# Predictions of a model fitted to DFT for materials that may not exist

[ML-r²SCAN] Zr2Ag2Al intermetallic in P4/mbm, #127: modulus of rigidity = 44.0 GPa
[ML-r²SCAN] Ti4C3Bi in Pbcn, #60, (1 0 0) slab: workfunction = 4.37 eV
[ML-r²SCAN] Sr2Ti2Ca15 intermetallic in R-3m, #166: formation energy per atom = 0.10 eV atom⁻¹
[an ML model of the study of adsorption in HSE06+D4 (starting from r2SCAN+rVV10's structures)] MgBe7Te12 in P-6m2, (10-11) surface: adsorption energy of oxygen from HSE06 with the D4 dispersion correction = -0.07 eV
[ML-r²SCAN] Zr2BeB3 in Cmmm: modulus of rigidity = 192 GPa
[ML-r2SCAN+rVV10 with HSE06 band edges] Rb2O(100)/monoclinic BiVO4(010): valence band step from BiVO4 to Rb2O = 2.27 eV
[ML-r2SCAN+rVV10] melt-quenched amorphous TaSe (atomic ratio Ta:Se = 22:78) (remark: a learned potential made the glass): energy of formation = -0.56 eV atom⁻¹
[ML-r²SCAN] CdIrO3 (cadmium iridium oxide) in Pnma, #62 (remark: without LO-TO splitting): highest optical phonon frequency at Γ = 662 1/cm